Calculated results with some random noise added

Q: What does approximate HSE06 give for a defect pair of boron substituting for germanium and phosphorus substituting for germanium (BGe–PGe) in zinc blende Si₀.₅Ge₀.₅ (No. 216) (an ordered alloy)?
A: The pair binding energy (positive means attraction) for B_{Ge}¹⁻ + P_{Ge}¹⁺ -> (B_{Ge}–P_{Ge})⁰ is 0.45 eV.

Task: estimate the approximate HSE06 result for a defect pair of copper substituting for gallium and lithium at an interstitial site (Cu_{Ga}–Liᵢ) in GaAs.
Answer: charge-state transition level (0/1−) referenced to the VBM 0.18 eV

Task: estimate the approximate HSE06 result for B on Si's site next to B on Si's site in 3C-SiC (F-43m).
Answer: pair binding energy (positive means attraction) for neutral pair from neutral constituents 1.18 eV

Task: estimate the approximate HSE06 result for a vacancy of Ca next to a vacancy of Ca in CaF2 (Fm-3m) (remark: the host may rearrange around v_Ca–v_Ca(-2)).
Answer: pair binding energy (positive means attraction) for V_{Ca}¹⁻ + V_{Ca}¹⁻ -> (V_{Ca}–V_{Ca})²⁻ 1.72 eV

Task: estimate the approximate HSE06 result for zirconium diffusing interstitially in rhombohedral YOF (No. 166) (q=+4) (remark: In r2SCAN the search met a form with two or more host atoms on other elements' sites, 3.4 eV under the path's top; The lowest form's or the saddle's largest moves, in the smaller cell and then in HSE06, add up to over 0.8 Å, so HSE06's value is less sure).
Answer: migration barrier in the (0 0 1) plane 2.56 eV

Q: What does approximate HSE06 give for a defect pair of hafnium substituting for indium and a gallium monovacancy (HfIn–VGa) in monoclinic InGaZnO₄ (No. 10) (an ordered alloy) (remark: Hf_In–v_Ga(+2) can rearrange into a lower defect; the host may rearrange around Hf_In–v_Ga(+2); Hf_In–v_Ga can rearrange into a lower defect; the host may rearrange around v_Ga(0); v_Ga can rearrange into a lower defect)?
A: The pair binding energy (positive means attraction) for Hf_{In}¹⁺ + V_{Ga}⁰ + h⁺ -> (Hf_{In}–V_{Ga})²⁺ is 1.09 eV.

Q: What does approximate HSE06 give for a defect pair of chlorine substituting for oxygen and nitrogen substituting for oxygen (ClO–NO) in beta-Ga₂O₃ (No. 12)?
A: The pair binding energy (positive means attraction) for neutral pair from neutral constituents is 2.75 eV.

Task: estimate the approximate HSE06 result for a defect pair of silicon substituting for lanthanum and a lanthanum monovacancy (SiLa–VLa) in hexagonal La₂O₃ (remark: the host may rearrange around Si_La–v_La(-4); Si_La–v_La(-4) may not be converged; Si_La–v_La can rearrange into a lower defect).
Answer: pair binding energy (positive means attraction) for Si_{La}¹⁻ + V_{La}³⁻ -> (Si_{La}–V_{La})⁴⁻ 0.48 eV